# Properties predicted by machine learning for known or invented materials

Within ML-r2SCAN+rVV10, Na2Ge2Se5 (C2/c) is found to have a cohesive energy per atom with spin-orbit coupling (SOC) of 3.26 eV atom⁻¹.